# Learned estimates of DFT results (not first-principles results)

ML-r2SCAN meta-GGA run on Cu₂NbGe in Fm-3m, cubic, neutral Cu vacancy, Cu-rich finished: ΔEf without atomic relaxation = 0.46 eV
ML-r2SCAN+rVV10 run on Ba₃Ho₂Cr₂Sb₃Br₃O₁₂ in Imm2, orthorhombic finished: energy offset between the first and second valence bands = 0.18 eV